Approximate values: calculated results with some random noise added.

What does approximate r2SCAN+rVV10 with HSE06 band edges give for the band offset VBM(bottom layer) − VBM(top layer) of an In2Se3-oct/PtTe2 van der Waals heterostructure (remark: unreliable, as it has next to no gap; this method failed a lab check: barrier for holes)? 2.05 eV.
The approximate r2SCAN+rVV10 with HSE06 band edges value of the band offset VBM(bottom layer) − VBM(top layer) for a ZrSe3/WSi2N4 van der Waals heterostructure (remark: this method failed a lab check: barrier for holes) is 0.08 eV.
Approximate r2SCAN+rVV10 with HSE06 band edges predicts the band offset VBM(bottom layer) − VBM(top layer) for an In2Se3-oct/MoO3 van der Waals heterostructure (remark: unreliable, as it has next to no gap; this method failed a lab check: barrier for holes) to be -2.5 eV.
At the approximate r2SCAN+rVV10 with HSE06 band edges level, the band offset VBM(bottom layer) − VBM(top layer) for a Mo0.5W0.5Te2/PtSTe van der Waals heterostructure (remark: this method failed a lab check: barrier for holes) is about -0.13 eV.
Note on a SnS2/WSe2 van der Waals heterostructure (remark: this method failed a lab check: barrier for holes): band offset VBM(bottom layer) − VBM(top layer) with approximate r2SCAN+rVV10 with HSE06 band edges is about 1.7 eV.
Checked the approximate r2SCAN+rVV10 with HSE06 band edges band offset VBM(bottom layer) − VBM(top layer) for CaI2 on SnS (remark: this method failed a lab check: barrier for holes) and got about 1.7 eV.
The approximate r2SCAN+rVV10 with HSE06 band edges result for the band offset VBM(bottom layer) − VBM(top layer) of a HfSe2/MoSe2 van der Waals heterostructure (remark: this method failed a lab check: barrier for holes) is 0.4 eV.
Applied to Mo0.25W0.75Se2 on MoSeTe (remark: this method failed a lab check: barrier for holes), approximate r2SCAN+rVV10 with HSE06 band edges gives the band offset VBM(bottom layer) − VBM(top layer) as 0.1 eV.
As for an YOI/MoTe2 van der Waals heterostructure (remark: this method failed a lab check: barrier for holes), the band offset VBM(bottom layer) − VBM(top layer) with approximate r2SCAN+rVV10 with HSE06 band edges comes out at about 1.95 eV.
The value we adopt for the approximate r2SCAN+rVV10 with HSE06 band edges band offset VBM(bottom layer) − VBM(top layer) of a ZrSe3/GaS van der Waals heterostructure (remark: this method failed a lab check: barrier for holes) is about -0.73 eV.
Modelling ScOBr on CdBr2 (remark: this method failed a lab check: barrier for holes) with approximate r2SCAN+rVV10 with HSE06 band edges, one finds that the band offset VBM(bottom layer) − VBM(top layer) is about -0.07 eV.
[approximate r2SCAN+rVV10 with HSE06 band edges] The band offset VBM(bottom layer) − VBM(top layer) for a BN/GaS van der Waals heterostructure (remark: this method failed a lab check: barrier for holes) is -0.61 eV.
The short answer is that the approximate r2SCAN+rVV10 with HSE06 band edges band offset VBM(bottom layer) − VBM(top layer) for PdSe2 on ZrS2 (remark: this method failed a lab check: barrier for holes) is -1.09 eV.
For a phosphorene/MoSSe van der Waals heterostructure (remark: this method failed a lab check: barrier for holes), approximate r2SCAN+rVV10 with HSE06 band edges gives the band offset VBM(bottom layer) − VBM(top layer) as -0.35 eV.
The approximate r2SCAN+rVV10 with HSE06 band edges result for the band offset VBM(bottom layer) − VBM(top layer) of a SnSe2/Mo0.25W0.75Te2 van der Waals heterostructure (remark: unreliable, as it has next to no gap; this method failed a lab check: barrier for holes) is about 1.39 eV.
The table lists the approximate r2SCAN+rVV10 with HSE06 band edges band offset VBM(bottom layer) − VBM(top layer) for a ZrSeS/Mo0.5W0.5Se2 van der Waals heterostructure (remark: this method failed a lab check: barrier for holes) as 0.45 eV.
